HfZrW6Se16 in R3, no. 146 was studied in ML-r²SCAN+rVV10 shifted to the HSE06 gap, where its onset of direct absorption at 10 per μm equals 2.0 eV. Within ML-r²SCAN shifted to the HSE06 gap, Ag3InS2 in R32, no. 155 is found to have an efficiency of an ideal solar cell 0.5 μm thick by direct absorption of 22 %. Within ML-r²SCAN+U and HSE06, SrCe2O4 in Pnma is found to have a reflectance below the gap of 0.11. PbCuSe(BSe3) in P21/m, no. 11 was studied in ML-r²SCAN+U, where its transverse sound speed equals 1.5 km/s.